{"compound": "Ba4Nb2O9", "space_group": "P63/m", "system": "(0001) surface, from the bulk band edges", "method": "ML-DFT-r2SCAN", "IP [eV]": 3.49}
{"compound": "Hf8O15", "space_group": "P1", "system": "neutral Hf vacancy, Hf-rich", "method": "ML-DFT-r2SCAN", "E_form [eV]": 2.75}
{"compound": "rubidium yttrium hafnium sulfide Rb3Y3HfS8", "space_group": "#166", "method": "ML-DFT-HSE06", "predicted band gap [eV]": 2.96}
{"compound": "calcium nickel arsenide Ca2NiAs2", "space_group": "#36", "method": "ML-DFT-HSE06", "predicted band gap [eV]": 0.14}